Crystal; Symmetry; Theory; Hole mass [m₀]
Cl2F5Hg2Rb3; No. 139; ML-r²SCAN; 1.97
LiSrF3; Pm-3m; ML-r²SCAN; 2.66
FO12Pb5V3; No. 176; ML-r²SCAN; 2.43
As6CoO24Ta3; No. 1; ML-r²SCAN+U; 16.9